Machine-learning estimates, not calculations

{"formula": "molybdenite (molybdenum(IV) sulfide)", "sg": "P6_3/mmc, hexagonal", "case": "Cr-Re pair (Cr_i–Re_Mo)", "xc": "surrogate HSE", "pair binding energy (energy cost of separating the pair) for Re_Mo^{0} + Cr_i^{0} → (Re_Mo-Cr_i)^{0} [eV]": 0.45}
{"formula": "diamond cubic silicon", "sg": "Fd-3m, cubic", "case": "Cl-Ga pair (Cl_i–Ga_Si)", "xc": "ML-predicted HSE", "pair binding energy (energy cost of separating the pair) for Ga_Si^{-} + Cl_i^{+} → (Ga_Si-Cl_i)^{0} [eV]": 0.76}
{"formula": "wurtzite gallium(III) nitride", "case": "O-Cl pair (O_N–Cl_N)", "xc": "ML-estimated HSE", "pair binding energy (energy cost of separating the pair) for Cl_N^{2+} + O_N^{+} → (Cl_N-O_N)^{3+} [eV]": -0.82}
{"formula": "zinc(II) selenide", "sg": "F-43m, cubic", "case": "Fe_i diffusion, zinc-blende, q=+3", "xc": "estimated r²SCAN", "migration barrier [eV]": 0.74}
{"formula": "bixbyite scandium(III) oxide", "case": "H-C pair (H_i–C_i)", "xc": "ML-HSE", "pair binding energy (energy cost of separating the pair) for C_i^{0} + H_i^{+} → (C_i-H_i)^{+} [eV]": 0.96}
{"formula": "α-quartz silicon dioxide", "sg": "P3_221, trigonal", "case": "K-Si pair (K_i–Si_O)", "xc": "ML-HSE", "pair binding energy (energy cost of separating the pair) for Si_O^{2-} + K_i^{+} → (Si_O-K_i)^{-} [eV]": 3.31}
{"formula": "4H-silicon carbide", "case": "S-Li pair (S_C–Li_Si)", "xc": "ML-predicted HSE", "pair binding energy (energy cost of separating the pair) for neutral defects [eV]": 6.49}
{"formula": "Cu2O", "sg": "Pn-3m", "case": "As on O's site next to interstitial Na", "xc": "ML-predicted HSE", "remark": "shallow levels aren't counted", "transition level ε(+/0) measured from the VBM [eV]": 0.3}
{"formula": "β-Ga2O3", "sg": "C2/m", "case": "Ga on O's site next to interstitial Ga", "xc": "ML-HSE", "pair binding energy (energy cost of separating the pair) for Ga_O^{5+} + Ga_i^{3+} → (Ga_O-Ga_i)^{8+} [eV]": -2.56}
{"formula": "monoclinic hafnium dioxide", "case": "complex formed by vanadium in an interstitial position and a Zr substitutional on Hf", "xc": "estimated HSE", "remark": "shallow levels aren't counted", "transition level ε(2+/+) measured from the VBM [eV]": 3.25}
{"formula": "aluminum nitride", "sg": "P6_3mc, hexagonal", "case": "Al-vacancy-assisted migration of Al-site Mn, wurtzite, q=+1", "xc": "ML-predicted HSE", "migration barrier [eV]": 2.91}
{"formula": "CuAu-I ordered InGaAs2", "case": "Mo-La pair (Mo_Ga–La_Ga), long-range-ordered alloy", "xc": "ML-HSE", "remark": "shallow levels aren't counted", "transition level ε(+/0) measured down from the CBM [eV]": 0.12}
{"formula": "carbon", "sg": "Fd-3m, cubic", "case": "Pt-As pair (Pt_C–As_C)", "xc": "ML-estimated HSE", "pair binding energy (energy cost of separating the pair) for neutral defects [eV]": 3.7}
{"formula": "theta-aluminium oxide", "case": "P-C pair (P_O–C_O)", "xc": "ML-predicted HSE", "pair binding energy (energy cost of separating the pair) for neutral defects [eV]": 2.12}
{"formula": "antiferrodistortive strontium titanium oxide", "case": "Re-Be pair (Re_Ti–Be_Sr)", "xc": "estimated HSE", "pair binding energy (energy cost of separating the pair) for Be_Sr^{+} + Re_Ti^{3+} → (Be_Sr-Re_Ti)^{4+} [eV]": 0.2}
{"formula": "monoclinic ZrO2", "sg": "P21/c", "case": "S on O's site next to Ta on Zr's site", "xc": "ML-HSE", "pair binding energy (energy cost of separating the pair) for Fermi level at the host's own trapped hole's level [eV]": -1}
{"formula": "zinc-blende SiGe", "sg": "F-43m", "case": "interstitial Cr next to interstitial N, an ordered alloy", "xc": "ML-estimated HSE", "pair binding energy (energy cost of separating the pair) for Cr_i^{+} + N_i^{-} → (Cr_i-N_i)^{0} [eV]": 1.35}
{"formula": "cassiterite (stannic oxide)", "case": "F-Zn pair (F_i–Zn_Sn)", "xc": "ML-predicted HSE", "remark": "shallow levels aren't counted", "transition level ε(0/-) measured from the VBM [eV]": 0.92}
{"formula": "hafnon (hafnium orthosilicate)", "case": "Ta-La pair (Ta_Si–La_Hf)", "xc": "estimated HSE", "remark": "shallow levels aren't counted", "transition level ε(0/-) measured from the VBM [eV]": 5.75}
{"formula": "zircon (ZrSiO4)", "case": "Re-F pair (Re_Zr–F_O)", "xc": "surrogate HSE", "pair binding energy (energy cost of separating the pair) for F_O^{-} + Re_Zr^{0} → (F_O-Re_Zr)^{-} [eV]": 0.86}
{"formula": "rhombohedral lanthanum aluminum oxide", "sg": "R-3c, rhombohedral", "case": "vacancy-Sc pair (V_La–Sc_Al)", "xc": "surrogate HSE", "remark": "shallow levels aren't counted", "transition level ε(-/3-) measured from the VBM [eV]": 0.95}
{"formula": "zinc-blende gallium antimonide", "sg": "F-43m, cubic", "case": "Cu-Be pair (Cu_i–Be_Ga)", "xc": "ML-predicted HSE", "pair binding energy (energy cost of separating the pair) for neutral defects [eV]": 1.12}
{"formula": "CaF2", "sg": "Fm-3m", "case": "Be on Ca's site next to interstitial O", "xc": "ML-estimated HSE", "remark": "shallow levels aren't counted", "transition level ε(0/-) measured down from the CBM [eV]": 5.3}
{"formula": "HZO", "sg": "Pc, monoclinic", "case": "N-Cd pair (N_O–Cd_Zr), long-range-ordered alloy", "xc": "ML-predicted HSE", "pair binding energy (energy cost of separating the pair) for Cd_Zr^{-} + N_O^{4+} → (Cd_Zr-N_O)^{3+} [eV]": 3}